Machine-learning estimates, not calculations

Compound & Theory & Remark & Result \\
\hline
cubic Co$_2$MnGa (110)/bcc W (110) interface & ML-predicted r²SCAN+rVV10 & - & separation work 5.19 J/m² \\
Mg(0001) on B-ended TiB2(0001) (aluminium diboride structure) & ML-predicted r²SCAN+rVV10 & this method has passed no lab check, and failed one on pairs that react & ideal work of separation (W$_{sep}$) 3.72 J/m² \\
Pm-3m LaSn3(100) on Fd-3m YRh2(100) & ML-predicted r²SCAN+rVV10 & - & separation work 2.81 J/m² \\
B20 PdGa (111)/orthorhombic K$_2$PtS$_2$ (011) interface & ML-predicted r²SCAN+rVV10 & this method failed a lab check: work of separation & separation work 0.89 J/m² \\